ML estimates for real and hypothetical materials.

Crystal & Symmetry & System & Theory & Result \\
\hline
Na4 O5 U1 & I4/m & (001)-oriented surface, from the bulk band edges & ML-HSE06 & ionisation energy 5.07 eV \\
Fe3 Ga4 Ir13 Zr3 & I-43m & - & ML-PBEsol with spin–orbit coupling & bulk resistivity at room temperature 113 μΩ-cm \\
Co2 In3 Mg1 Y2 & I4/mmm & - & ML-r2SCAN & E$_{form}$ -0.30 eV atom⁻¹ \\
Bi2 Ca4 Ni2 O11 & R-3c & (0001)-oriented surface, from the bulk band edges & ML-HSE06 & ionisation energy 5.88 eV \\